Surrogate-model predictions

{"compound": "2H-molybdenum(IV) sulfide", "space_group": "P6_3/mmc, No. 194", "system": "Mg–Zr complex (Mg_Mo–Zr_Mo)", "method": "estimated hybrid DFT (HSE06)", "complex binding energy for (Mg_Mo–Zr_Mo)⁻³ formed from Mg_Mo⁻¹ + Zr_Mo⁻² (isolated defects minus complex) [eV]": -0.34}
{"compound": "zinc(II) selenide (ZnSe)", "system": "W–vacancy complex (W_Zn–V_Zn)", "method": "surrogate hybrid DFT (HSE06)", "complex binding energy for (W_Zn–V_Zn)⁰ formed from W_Zn⁺² + V_Zn⁻² (isolated defects minus complex) [eV]": 1.54}
{"compound": "CaF2", "space_group": "Fm-3m", "system": "Cd on Ca's site next to Te on F's site", "method": "ML-estimated hybrid DFT (HSE06)", "complex binding energy for (Cd_Ca–Te_F)⁰ formed from Cd_Ca⁰ + Te_F⁰ (isolated defects minus complex) [eV]": 1.08}
{"compound": "aluminium arsenide (AlAs)", "system": "Sr–Te complex (Sr_Al–Te_As)", "method": "surrogate hybrid DFT (HSE06)", "complex binding energy for Fermi energy at mid-gap (isolated defects minus complex) [eV]": 0.54}
{"compound": "Cu2O", "space_group": "Pn-3m", "system": "Ga on Cu's site next to Re on Cu's site", "method": "ML-estimated hybrid DFT (HSE06)", "remark": "shallow levels aren't counted", "ε(+2/+1) − Ev [eV]": 0.94}
{"compound": "gallium(III) phosphide (GaP)", "system": "La–Si complex (La_Ga–Si_Ga)", "method": "ML-predicted hybrid DFT (HSE06)", "complex binding energy for Fermi energy at the conduction band edge (isolated defects minus complex) [eV]": 0.16}
{"compound": "β-Ga2O3", "space_group": "C2/m", "system": "vacancy of Ga next to interstitial O", "method": "ML-predicted hybrid DFT (HSE06)", "complex binding energy for (V_Ga–O_i)⁺¹ formed from V_Ga⁺¹ + O_i⁰ (isolated defects minus complex) [eV]": 2.24}
{"compound": "rutile SnO2", "space_group": "P42/mnm", "system": "Cl on O's site next to interstitial Li", "method": "ML-hybrid DFT (HSE06)", "complex binding energy for neutral defects (isolated defects minus complex) [eV]": -0.26}
{"compound": "α-aluminium oxide", "space_group": "R-3c, No. 167", "system": "As–Ta complex (As_Al–Ta_Al)", "method": "ML-estimated hybrid DFT (HSE06)", "complex binding energy for (As_Al–Ta_Al)⁻¹ formed from As_Al⁻² + Ta_Al⁺¹ (isolated defects minus complex) [eV]": 2.17}
{"compound": "carborundum (SiC)", "space_group": "P6_3mc, No. 186", "system": "interstitial P diffusion, 4H, net charge 0", "method": "ML-estimated hybrid DFT (HSE06)", "migration barrier [eV]": 1.48}
{"compound": "germanium (Ge)", "system": "interstitial Hf diffusion, singly positive", "method": "ML-predicted DFT (r2SCAN)", "migration barrier [eV]": 1.83}
{"compound": "A-lanthanum(III) oxide", "system": "Ga–O complex (Ga_O–O_i)", "method": "ML-hybrid DFT (HSE06)", "remark": "shallow levels aren't counted", "ε(+5/+3) − Ev [eV]": 1.11}
{"compound": "aluminium nitride (AlN)", "system": "Be–Sn complex (Be_Al–Sn_Al)", "method": "ML-predicted hybrid DFT (HSE06)", "complex binding energy for (Be_Al–Sn_Al)⁻² formed from Be_Al⁻¹ + Sn_Al⁻¹ (isolated defects minus complex) [eV]": -0.17}
{"compound": "hexagonal germanium oxide", "system": "S–Na complex (S_O–Na_i)", "method": "ML-predicted hybrid DFT (HSE06)", "remark": "shallow levels aren't counted", "ε(+2/0) − Ev [eV]": 3.05}
{"compound": "romarchite (stannous oxide)", "system": "Mg–Mn complex (Mg_Sn–Mn_i)", "method": "ML-hybrid DFT (HSE06)", "remark": "shallow levels aren't counted", "ε(+1/0) − Ev [eV]": 0.52}
{"compound": "fluorite cerium(IV) oxide", "system": "Sc–Sc complex (Sc_Ce–Sc_Ce)", "method": "estimated hybrid DFT (HSE06)", "complex binding energy for neutral defects (isolated defects minus complex) [eV]": 0.95}
{"compound": "wurtzite beryllia", "system": "N–vacancy complex (N_O–V_Be)", "method": "estimated hybrid DFT (HSE06)", "complex binding energy for (N_O–V_Be)⁺³ formed from N_O⁺² + V_Be⁺¹ (isolated defects minus complex) [eV]": 4.54}
{"compound": "sinoite (disilicon dinitride oxide)", "system": "Li–Li complex (Li_Si–Li_Si)", "method": "surrogate hybrid DFT (HSE06)", "complex binding energy for (Li_Si–Li_Si)⁺¹ formed from Li_Si⁰ + Li_Si⁺¹ (isolated defects minus complex) [eV]": 2.52}
{"compound": "cubic scandium(III) oxide", "space_group": "Ia-3, No. 206", "system": "F–Sn complex (F_O–Sn_Sc)", "method": "estimated hybrid DFT (HSE06)", "complex binding energy for (F_O–Sn_Sc)⁺² formed from F_O⁺¹ + Sn_Sc⁺¹ (isolated defects minus complex) [eV]": -0.36}
{"compound": "monoclinic HfO2", "space_group": "P21/c", "system": "Mn on Hf's site next to Zr on Hf's site", "method": "ML-predicted hybrid DFT (HSE06)", "remark": "shallow levels aren't counted", "ε(−1/−2) − Ev [eV]": 2.81}
{"compound": "bixbyite yttrium(III) oxide", "system": "Be–O complex (Be_Y–O_i)", "method": "ML-predicted hybrid DFT (HSE06)", "complex binding energy for (Be_Y–O_i)⁺² formed from Be_Y⁺¹ + O_i⁺¹ (isolated defects minus complex) [eV]": 1.31}
{"compound": "m-zirconium oxide", "system": "Ga–vacancy complex (Ga_Zr–V_Zr)", "method": "surrogate hybrid DFT (HSE06)", "complex binding energy for Fermi level at the host's own trapped hole's level (isolated defects minus complex) [eV]": 1.14}
{"compound": "wurtzite GaN", "space_group": "P63mc", "system": "Ge on Ga's site next to interstitial Li", "method": "ML-predicted hybrid DFT (HSE06)", "complex binding energy for Fermi energy at the conduction band edge (isolated defects minus complex) [eV]": -0.47}
{"compound": "elemental silicon (Si)", "system": "Pt–vacancy pair moving on the Si sublattice, doubly positive", "method": "ML-predicted hybrid DFT (HSE06)", "migration barrier [eV]": 1.62}